compound & symmetry & case & functional & remark & result \\
\hline
(110)-oriented La4Rh2Sn surface & I-42d & - & ML-r²SCAN+rVV10 & - & specific surface energy 1.0 J m⁻² \\
AlKO4Ru & P21/m & - & ML-DFT (r2SCAN) & - & electron effective mass 12 m_e \\
LaO6Sr2V & Fm-3m & point defect Si_V & ML-r²SCAN with HSE06 band edges & further charges may be stable & (0/-1) defect level above the top of the valence band 1.0 eV \\
NbPd3 on 4H-SiC(0001) & - & - & ML-DFT (r2SCAN) & - & interface energy 1.3 J m⁻² \\